{"formula": "GdMoO3", "sg": "No. 28", "xc": "ML-r2SCAN+U", "formation energy [eV per atom]": -2.9}
{"formula": "KCsCoBr5", "sg": "No. 1", "xc": "ML-r2SCAN+U+rVV10", "formation energy [eV per atom]": -1.2}
{"formula": "Li2ZnZrO4", "sg": "No. 44", "xc": "ML-r2SCAN+rVV10", "formation energy [eV per atom]": -2.6}
{"formula": "Ti6Ga2AgTe10S6", "sg": "No. 12", "xc": "ML-r2SCAN+rVV10", "formation energy [eV per atom]": -0.9}